At the ML-r2SCAN and r2SCAN+rVV10 level, HgAlAsSe (space group R3m, rhombohedral) shows an electronic part of the relative permittivity (εel) of 9. At the ML-r2SCAN+rVV10 and HSE06 level, K₂B₁₂F₁₂ (space group C2/c, monoclinic) shows an electronic part of the relative permittivity (εel) of 2.3. According to ML-HSE, Mn2V2Ni2MoO9 (space group P1) has an electronic part of the relative permittivity (εel) of 5.5. At the ML-HSE level, CuCr₂O₄ (space group Pnma, orthorhombic) shows an electronic part of the relative permittivity (εel) of 5.5. At the ML-r2SCAN and r2SCAN+rVV10 level, NaCd₂AlTe₄ (space group P1, triclinic) shows an electronic part of the relative permittivity (εel) of 6.3. At the ML-r²SCAN level, KTa4VO11F4 (space group P-1) shows an electronic dielectric permittivity εel (r2SCAN meta-GGA) of 3.7. At the ML-r²SCAN level, BaLa2Te4 (space group I-42d) shows an electronic dielectric permittivity εel (r2SCAN meta-GGA) of 9. According to ML-r2SCAN and r2SCAN+rVV10, LiLaTe₂ (space group Imma, orthorhombic) has an electronic part of the relative permittivity (εel) of 7.4. At the ML-r2SCANh level, Ga₆CrO₁₂ (space group R3̄, rhombohedral) shows an electronic part of the relative permittivity (εel) of 5.8. At the ML-r²SCAN level, CdBe₃S₄ (space group R3m, rhombohedral) shows an electronic dielectric permittivity εel (r2SCAN meta-GGA) of 5.1. According to ML-HSE, Ti₄TaNbO₁₃ (space group R3, rhombohedral) has an electronic part of the relative permittivity (εel) of 5.4. At the ML-HSE level, NiCoIn₂F₆ (space group Fm3̄m, cubic) shows an electronic part of the relative permittivity (εel) of 3.6. At the ML-r²SCAN level, HgZnSeS (space group R3m, rhombohedral) shows an electronic part of the relative permittivity (εel) of 8. At the ML-HSE06, on the structure from r2SCAN0 level, YCuGe₂O₈ (space group P2/c, monoclinic) shows an optical dielectric constant ε∞ calculated with HSE06 of 5.2. At the ML-r²SCAN level, Bi₆NpO₁₂ (space group R3̄, rhombohedral) shows an electronic dielectric permittivity εel (r2SCAN meta-GGA) of 5.6. At the ML-r2SCAN+U and HSE06 level, Sr₃Mo₂O₈ (space group C2, monoclinic) shows an electronic part of the relative permittivity (εel) of 3.8.